Estimated by a model fitted to DFT

ML-estimated HSE06 gives a defect pair of a chlorine interstitial and phosphorus substituting for beryllium in wurtzite BeO (P63mc) an Eb (positive means attraction) for P_Be^3+ + Cl_i^+ → (P_Be-Cl_i)^4+ of -2.21 eV.